1. GePa2O6 in C2/c: ML-HSE06 predicted electronic band gap 3.39 eV
2. Bi8Rh8O27 in R3m: ML-HSE06 predicted electronic band gap 0.00 eV